Surrogate-model predictions

According to estimated r2SCAN+rVV10, an orthorhombic YSi(010)/cubic VTc(111) junction has a work of separation of 3.2 J/m².